# Learned estimates of DFT results for possibly hypothetical materials

Compound & Space group & Functional & Heat of formation [eV/atom] \\
\hline
Zn3V4Zr2C3 & C2/c, #15 & ML-r2SCAN meta-GGA & -0.57 \\
Ni4Al3Mn2B6 & P4/mbm, #127 & ML-r2SCAN meta-GGA & -0.38 \\